{"formula": "tetragonal Na2PbP4O12", "sg": "I-4", "xc": "ML-r2SCAN shifted to the HSE06 gap with spin–orbit coupling", "refractive index along the c axis at 589 nm": 1.68}
{"formula": "trigonal K2MgSnTe3Se", "sg": "P3221", "xc": "ML-r2SCAN+rVV10", "net magnetization [μ_B/atom]": 0.000}